Surrogate-model predictions (not first-principles results):

ML-HSE06+SOC gives In0.3125Ga0.6875As0.75Sb0.25/Al0.625Ga0.375As0.5Sb0.5 on CdTe(001) (remark: this method failed a lab check) a conduction band discontinuity ΔE_c (positive if higher in Al₀.₆₂₅Ga₀.₃₇₅As₀.₅Sb₀.₅) of 0.85 eV.